Approximate values: calculated results with some random noise added.

Approximate HSE06 (Ansatz, unrelaxed) | As_Si at the a-Ti0.50Si0.50/Si contact (plane 4, site 4, 4 Si neighbours, sample 14) | segregation energy relative to the bulk | -0.18 eV
The approximate HSE06 + spin-orbit coupling functional places the segregation energy relative to the bulk for the B-on-Si substitution with 1 Y and 3 Si neighbours in the film of the a-Y0.33Si0.67-on-Si contact (site 1, sample 4) at -0.63 eV.
Turning to P_Si at the a-Co0.50Si0.50/Si contact (plane 4, site 2, 4 Si neighbours, sample 1), the approximate r²SCAN (Ansatz, unrelaxed) segregation energy relative to the bulk amounts to -0.45 eV.
We consider the Ga-on-Si substitution with 4 Ti and 3 Si neighbours in the film of the a-Ti0.50Si0.50-on-Si contact (site 1, sample 3), for which the approximate r²SCAN (Ansatz, on VASP's structure) segregation energy relative to the bulk is -0.6 eV.
In the approximate r²SCAN (VASP, relaxed) description of B replacing Ge in atomic plane 1 at an amorphous Ti0.62(Si,Ge)0.38 contact to Si0.5Ge0.5 (sample 3, site 2, nearest neighbours: 3 Ti and 1 Si), the segregation energy relative to the bulk is about 0.32 eV.
Approximate HSE06 + spin-orbit coupling segregation energy relative to the bulk for Ga_Si at the a-Ni0.50Si0.50/Si contact (plane 2, site 3, 4 Si neighbours, sample 4): about -0.42 eV.
We consider the Se dopant occupying Si site 8 in the amorphous Ti0.50Si0.50 contact film on Si (wide sample 1, neighboring atoms: 6 Ti and 2 Si), for which the approximate r²SCAN (VASP, relaxed) segregation energy relative to the bulk is -1.98 eV.
Using approximate r²SCAN (VASP, unrelaxed, k points: 4), we find that the segregation energy relative to the bulk for P_Si at the a-Ti0.50Si0.50/Si contact (plane 5, site 4, 4 Si neighbours, sample 14) is -0.25 eV.
Modelling Sb_Si at the a-Ti0.33(Si,Ge)0.67/Si0.5Ge0.5 contact (sample 4, plane 1, site 2, neighbors: 2 Ti, 2 Ge, 2 Si) with approximate HSE06 + spin-orbit coupling, one finds that the segregation energy relative to the bulk is about -0.68 eV.
Estimated segregation energy relative to the bulk for substitutional Se on Ge site 5 (3 Ti, 1 Ge and 1 Si neighbors) in plane 1 of the amorphous Ti0.50(Si,Ge)0.50/Si0.5Ge0.5 contact (wide sample 3) (approximate r²SCAN (VASP, unrelaxed)): about -2.94 eV.
This section concerns As for Si in plane 2 (site 7, with 2 Ti and 4 Si as neighbours) at a contact of amorphous Ti0.50Si0.50 on Si, wide sample 1, whose segregation energy relative to the bulk in approximate r²SCAN (Ansatz, unrelaxed) is about -0.6 eV.
If approximate HSE06 (VASP, unrelaxed, k points: 2) is used for P for Si in the film (site 13, with 6 Ti and 1 Si as neighbours) at a contact of amorphous Ti0.50Si0.50 on Si, sample 8, the resulting segregation energy relative to the bulk is -1.3 eV.
With exchange and correlation described by approximate r²SCAN (VASP, relaxed, k points: 4), the segregation energy relative to the bulk for the B-on-Si substitution with 7 Ti and 1 Si neighbours in the film of the a-Ti0.50Si0.50-on-Si contact (site 8, sample 1) is about -0.79 eV.
Note on sample 3 of Si0.5Ge0.5 contacted by amorphous Ti0.33(Si,Ge)0.67 with the Si atom at site 1 of plane 3 (adjacent to 1 Ge and 3 Si) replaced by P: segregation energy relative to the bulk with approximate HSE06 + spin-orbit coupling is -0.84 eV.
